# Approximate values from a learned model for known or invented materials (not simulated directly)

Task: estimate the ML-r2SCAN result for La₂RuMn₃As₄ in R3m, no. 160.
Answer: formation energy with spin-orbit coupling -0.91 eV/atom